Estimates, from a fitted model

For each compound: ML-estimated electronic dielectric constant; ML-estimated modulus of rigidity [GPa]; ML-estimated Debye temperature [K]; ML-estimated coefficient of thermal conductivity [W/(m K)]; ML-estimated band gap energy [eV]
Ca₃O₇Ti₂: 4.73, 80, 611, 2.46, 3.44
Ca₀.₉₅Ba₀.₀₅F₂: 2.06, 41, 485, 6.3, 11.21
SrLaBO4: 3.54, 44, 402, 2.25, 6.10
Bi₂Ge₂S₄Se: 13.5, 21, 209, 0.71, 1.06
N₂Sn₂Te: 10.6, 38, 262, 7.5, 0.82
BiAsTeSe2 (space group R-3m): 33.4, 22, 186, 0.75, 0.35
Br₃Rb: 3.51, 4.3, 112, 0.451, 2.44
Al₀.₆₄In₀.₁₃Ga₀.₀₄₆B₀.₁₈₄N: 4.44, 110, 763, 6.8, 4.37
Cd₂Fe₁₂Mg₂O₂₂: 5.1, 62, 532, 6.1, 1.89
LiErS2: 5.1, 33, 313, 3.01, 3.59
KNbO₅Si: 3.50, 53, 489, 2.17, 3.92
Mo₂N₆Sr₃: 6.3, 44, 361, 4.42, 1.70
CsHoSe₂: 5.1, 24, 204, 1.64, 3.05
AgI₅Pb₂: 7.3, 9, 111, 0.288, 2.02
BaGaO₄Tm: 3.67, 58, 387, 2.20, 4.97
O₉PrV₃: 4.24, 26, 344, 2.40, 2.53
F₄MgZn: 1.99, 42, 473, 5.9, 9.27
AgCl0.95I0.05: 4.05, 7.7, 154, 0.60, 3.08
Cd₂Nd₂Se₅: 7.4, 22, 205, 0.93, 1.84
K4Ni5F14: 2.12, 42, 462, 4.63, 5.29
Al₀.₉₆In₀.₀₄N: 4.25, 120, 891, 35.0, 5.54
Nd₂S₀.₀₈CN₂O₁.₉₂: 4.08, 29, 302, 3.99, 3.90
GeNi₂Se₄: 13.7, 30, 254, 2.70, 0.67
Fe₁₂Mg₂O₂₂Sr₂ (space group R3̄m): 4.94, 60, 505, 5.0, 1.93